# Predictions of a model fitted to DFT for known or invented materials (not first-principles results)

With ML-r²SCAN+U and HSE06, we obtain for Tl2CoO2 in #14 an optical birefringence of 0.173.
With ML-PBE0, of the electrons alone, at long wavelengths, we obtain for Ba5Lu8Zn4O21 in I4/m an optical birefringence of 0.018.
With ML-DFT (r2SCAN), we obtain for MgTb2Se4 in #227 an optical birefringence of 0.005.
With ML-hybrid DFT (HSE06), we obtain for HfZrRh2Sb2 in Pm an optical birefringence of 0.004.
Calculations on BeZn3Ga6Te7S6 in #1 with ML-hybrid DFT (HSE06) yield an optical birefringence of 0.066.
With ML-hybrid DFT (HSE06), we obtain for Ra2Ca2BiSbO in #107 an optical birefringence of 0.216.
With ML-hybrid DFT (HSE06), we obtain for CsAu3Se2 in #164 an optical birefringence of 0.305.
With ML-hybrid DFT (HSE06), we obtain for LaSiGaO5 in #152 an optical birefringence of 0.026.